Estimated by a model fitted to DFT

estimated DFT-HSE06 run on 4H-SiC in P6_3mc, no. 186, C-Ti pair (C_Si–Ti_Si) (remark: shallow levels aren't counted) finished: (1−/0) charge transition level above the VBM = 2.83 eV
estimated DFT-HSE06 run on cubic Y2O3, Ga-O pair (Ga_Y–O_i) (remark: shallow levels aren't counted) finished: (1+/2+) charge transition level above the VBM = 0.85 eV
ML-DFT-r2SCAN run on SiO2 in P3221, P migration by the vacancy mechanism, α-quartz, on O's site, paired with a vacancy of O, charge +1 finished: migration barrier = 3.94 eV
ML-predicted DFT-HSE06 run on zinc blende CdTe, Br-Cl pair (Br_Te–Cl_Te) (remark: shallow levels aren't counted) finished: (0/2+) charge transition level above the VBM = 1.41 eV
ML-estimated DFT-HSE06 run on β-Ga2O3 in C2/m, no. 12, vacancy-mediated P diffusion on the O sublattice, -1 charge state finished: migration barrier = 3.92 eV
estimated DFT-HSE06 run on HfZrO4 in Pc, interstitial Be next to interstitial Cu, an ordered alloy finished: complex binding energy (neutral pair from neutral constituents, energy released on pairing) = 0.55 eV
surrogate DFT-HSE06 run on diamond cubic Si, Na-O pair (Na_i–O_i) finished: complex binding energy (Fermi level in the middle of the gap, energy released on pairing) = 0.35 eV
ML-DFT-HSE06 run on zinc blende InP in F-43m, no. 216, Ge-O pair (Ge_In–O_P) (remark: shallow levels aren't counted) finished: (0/1+) charge transition level above the VBM = 0.76 eV
ML-predicted DFT-r2SCAN run on YOF in R-3m, Ta migration by the vacancy mechanism, rhombohedral, on Y's site, paired with a vacancy of Y, charge -2 finished: migration barrier = 3.32 eV
estimated DFT-HSE06 run on CaF2 in Fm-3m, C on F's site next to interstitial Mn finished: complex binding energy ((C_F-Mn_i)²⁺ from C_F¹⁺ + Mn_i¹⁺, energy released on pairing) = 2.33 eV
surrogate DFT-HSE06 run on monoclinic ZrO2 in P21/c, Ca on Zr's site next to W on Zr's site finished: complex binding energy ((Ca_Zr-W_Zr)²⁻ from Ca_Zr²⁻ + W_Zr⁰, energy released on pairing) = 0.15 eV
ML-predicted DFT-HSE06 run on o-HfO2 in Pca2_1, no. 29, Ba-W pair (Ba_Hf–W_Hf) finished: complex binding energy ((Ba_Hf-W_Hf)⁰ from Ba_Hf²⁻ + W_Hf²⁺, energy released on pairing) = 1.19 eV
ML-predicted DFT-HSE06 run on Cu2O in Pn-3m, Ag on Cu's site next to N on O's site finished: complex binding energy (Fermi level in the middle of the gap, energy released on pairing) = 0.02 eV
ML-estimated DFT-HSE06 run on Si2N2O in Cmc21, N on O's site next to Y on Si's site finished: complex binding energy ((N_O-Y_Si)¹⁻ from N_O⁰ + Y_Si¹⁻, energy released on pairing) = 0.07 eV
estimated DFT-HSE06 run on ceria (CeO2), Be-Ti pair (Be_Ce–Ti_Ce) (remark: shallow levels aren't counted) finished: (2+/3+) charge transition level above the VBM = 0.51 eV
ML-predicted DFT-HSE06 run on hexagonal GeO2, Y-Fe pair (Y_Ge–Fe_i) (remark: shallow levels aren't counted) finished: (2+/3+) charge transition level above the VBM = 0.09 eV